Surrogate-model predictions

| formula | functional | remark | work per unit area to separate the interface into two free surfaces [J/m^2] |
|---|---|---|---|
| cubic TmAu(110) with a cubic Ca(111) overlayer | estimated r2SCAN+rVV10 | - | 1.54 |
| Pm-3m FeNi3(110) on Fm-3m TbAs(100) | estimated r2SCAN+rVV10 | - | 2.64 |
| tetragonal MgH₂(110) with a hexagonal ZrB₂(101̄1) overlayer | estimated r2SCAN+rVV10 | this method failed a lab check: work of separation | 1.6 |
| Mn5Si3-type Y₅Si₃(101̄0) with a tetragonal Mo₃B₂(110) overlayer | estimated r2SCAN+rVV10 | - | 4.31 |